Cs3KPo2O6 (space group P-3m1); ML-r2SCAN+rVV10; effective mass of electrons 1.58 mₑ
amorphous Si0.48Ta0.44Y0.08O1.352N0.552; ML-DFT (r2SCAN) (remark: a learned potential made the glass); estimated E_gap (incl. tail states) 2.64 eV
NiRuTeO6 (space group P-31c), neutral vacancy on the O sublattice (V_{O}), O-rich; ML-r2SCAN+U; energy of formation 2.83 eV
Pt4GeSb (space group Pnma), (013) face; ML-DFT (r2SCAN); vacuum work function 4.91 eV
1L-ZrSe2/Sb(0001); ML-r2SCAN+rVV10 with HSE06 band edges (remark: this method failed a lab check); n-SBH 0.21 eV
K2Ag3AsP13 (space group P1); ML-r2SCAN+rVV10; m_h 1.23 mₑ
Y3Fe4N3F3 (space group P4mm), (001) face; ML-DFT (r2SCAN); vacuum work function 2.67 eV
SrY2O4 (space group P21), neutral O vacancy, O-rich; ML-hybrid DFT (HSE06); energy of formation 6.75 eV
WSn4 (space group P6_3/mmc), (10-10) face; ML-DFT (r2SCAN); E_surf 0.69 J/m²
NbCu2Al (space group P4_2/mmc), (112) face; ML-DFT (r2SCAN); H adsorption energy (r2SCAN) -0.89 eV
Y6Mg23 (space group Fm-3m); ML-r2SCAN, quasi-harmonic to first order; r²SCAN orientation-averaged coefficient of linear thermal expansion at 300 K 16.8 10⁻⁶/K
Ti6ZnBi (space group Pm-3), (100) surface; ML-DFT (r2SCAN); E_surf 1.57 J/m²
RbNa2NbO4 (space group I-42m); ML-DFT (r2SCAN); m_h 7.1 mₑ
amorphous P2Ti2O9 on InGaAs2; ML-r2SCAN with hybrid band edges (remark: a learned potential made the glass; this method failed a lab check); conduction band offset (barrier for electrons) 2.01 eV
MgZn2N2 (space group Ibca); ML-DFT (r2SCAN); effective mass of electrons 0.143 mₑ
BaSc2F8 (space group C2/m), (100) face; ML-DFT (r2SCAN); ionization potential (IP) 9.20 eV
YBi7S7Cl10 (space group Pmmn); ML-DD-r2SCANH; estimated energy gap 2.41 eV
Al2CdGa2P2Se2S2 (space group P-1); ML-hybrid DFT (HSE06); estimated energy gap 2.57 eV
AgGa5S8 (space group F-43m), P-on-S substitution (P_{S}); an ML model of the study of a defect (r2SCAN, against HSE06's band edges) (remark: further charges may be stable); mid-gap defect formation energy in the most favourable chemical-potential limit 1.05 eV
Cd(0001)/β-NaFeO2-type LiGaO2(100) interface; ML-r2SCAN+rVV10 (remark: this method failed a lab check); ideal work of separation 1.18 J/m²
interface of ZnSe with Ge0.65625Si0.34375, (110) orientation, at the in-plane lattice constant of Zn0.4375Mg0.5625S0.6875Te0.3125; ML-HSE06 + spin-orbit coupling (remark: this method failed a lab check); valence band discontinuity ΔE_v (positive if higher in ZnSe) -1.36 eV
Ti (space group P6/mmm), dilute Ge solute; ML-DFT (r2SCAN); dissolution energy from the elemental solute -1.34 eV
amorphous 65ZrO2-35SiO2 (mol%); ML-r2SCAN+rVV10 (remark: a learned potential made the glass); dens. 4.34 g/cm^3
BaSiN2(010)/Ca3PN(110) interface; ML-r2SCAN+rVV10 (remark: this method failed a lab check); ideal work of separation 1.06 J/m²